## monoclinic Ba₄LaP₂SeF₃ (Cc)
ML-r2SCAN+rVV10 results
mh: 2.1 m0

## monoclinic Sc₇Ge₂Te₂ (131) surface (C2/m)
ML-r2SCAN results
workfunction: 3.4 eV